None of the values below was calculated or measured; each is a machine-learned estimate of what the named method would yield. Some random noise has been added.

Within the surrogate r2SCAN+rVV10 approximation, the interfacial work of separation (both surfaces relaxed, impurity retained by the one that binds it more strongly) for the Sn(100)/rock salt-type SrO(110) stack with S at a dose of 9.8e14 cm^-2 between the layers (remark: this method failed a lab check: a work of adhesion's change between two substrates) takes the value 1.09 J/m².
The table lists the surrogate r2SCAN relaxed interfacial work of separation for an interface holding Cl at a coverage of 0.11 ML between TiN(001) and M′-fergusonite-type YTaO4(010) (remark: not checked against measurements) as 0.05 J/m2.
We report the surrogate r2SCAN+rVV10 relaxed separation work (lower of the values for leaving the impurity on the film or on the substrate) for the Rh(111)/CaCO3(10-14) (calcite structure) interface with 1/3 ML of Mg (remark: this method failed a lab check: a work of adhesion's change between two substrates) as 0.84 J/m².
The table lists the surrogate r2SCAN+rVV10 relaxed work of separation (cost per unit area of detaching the film, with the impurity on the more favourable face) for Ga(010) on WSi-ended W5Si3-type W5Si3(110) with Ti at an areal density of 8.0 nm^-2 where the two meet (remark: this method has passed no lab check, and failed one on pairs that react) as 4.0 J/m².
Note that the surrogate r2SCAN relaxed work of separation for an interface holding 9.7e14 H atoms per square centimetre between Rh(111) and LaScO3(001) (orthorhombic perovskite structure) (remark: not checked against measurements) is 0.8 J/m2.
The separation energy per unit area (after relaxation, impurity kept on the side that minimizes the energy) that surrogate r2SCAN+rVV10 assigns to the Mg(0001)/TiC(001) (rock salt structure) boundary decorated with Ti impurities at 5.8e14 cm⁻² (remark: this method has passed no lab check, and failed one on pairs that react) is 1.8 J/m².
At the surrogate r2SCAN+rVV10 level, the relaxed film-substrate work of separation for Pd(111) on CrB-type VB(111) with 13.3 atoms of F per square nanometre trapped beneath the film (remark: this method has passed no lab check, and failed one on pairs that react) is 0.4 J/m2.
For the Cu(111)-on-molybdenum disilicide-type WSi2(001) interface carrying 12.2 C atoms per square nanometre (remark: this method has passed no lab check, and failed one on pairs that react), the work of separation after relaxation at the surrogate r2SCAN+rVV10 level of theory is 1.51 J/m2.
Checked the surrogate r2SCAN interfacial work of separation (both surfaces relaxed, impurity retained by the one that binds it more strongly) for the Pd(111)-on-BaO(001) (rock salt structure) interface carrying 1.1e15 atoms/cm² of C (remark: not checked against measurements) and got 1.73 J/m2.
